Surrogate-model predictions for real and hypothetical materials (not calculations).

compound  symmetry  theory  R(550 nm) [%]
Pd9 Ti2 Zn1  #123  ML-r²SCAN  66.0
Ce4 Rh3 Sb8  #111  ML-r²SCAN  48.6
YPt4Zn  F-43m  ML-r²SCAN  57.4
Ir1 Mg1 Rh1 Sn1  #216  ML-r²SCAN  48.2
Ca6 Ga1 Mg1  #139  ML-r²SCAN  64.3
Ca1 Ga1 Ge1 Ir2  #107  ML-r²SCAN  48.5
Ta2Co12P7  P-6  ML-r²SCAN  51.8
Au2HfPt  P4/mmm  ML-r²SCAN  48.9
Ga1 Hg2 Li1  #63  ML-r²SCAN  71.9
Ge2 Pd1 Sc2  #127  ML-r²SCAN  47.1
Ca7 Co2 Sn3  #65  ML-r²SCAN  48.7
Mo1 Rh1 Ti1 Zr1  #99  ML-r²SCAN  57.3
Al1 Sc2 Sn3  #38  ML-r²SCAN  56.6
La5Pd2Zn  I4/mcm  ML-r²SCAN  63.7
Sc6PdC4  Cmcm  ML-r²SCAN  47.2
Mo2 Nb1 V6  #215  ML-r²SCAN  62.7
Ca5Cu2Al3P  P-6m2  ML-r²SCAN  49.4
Ni2 Ti1 Zn6  #12  ML-r²SCAN  59.2
Ac6 Co2 Mg1  #129  ML-r²SCAN  62.2
SiAuSn4  P4/mmm  ML-r²SCAN  71.4
Ag2 Ga4 Mg3  #12  ML-r²SCAN  69.2
Au9 Ge9 Ir7 Mn4 Sn6  #111  ML-r²SCAN  50.9
LaTi5Ge2  Immm  ML-r²SCAN  51.5
Al2 Ge1 Rh4 W1  #187  ML-r²SCAN  53.5
Ag2 Ge3 Ru4 Sb1  #38  ML-r²SCAN  46.5
Ca1 Ge1 Pd2 Zr4  #38  ML-r²SCAN  51.5
Ge2 Sc3  #186  ML-r²SCAN  48.9
La3Zn8Ga3  C2/m  ML-r²SCAN  62.7
LaMg2Zn4  I4/mmm  ML-r²SCAN  70.6
Ag5 La4 Pt2  #10  ML-r²SCAN  47.8
Au1 Rh6 Sn1  #187  ML-r²SCAN  68.1
Ni2Rh9Ir  P4/mmm  ML-r²SCAN  79.0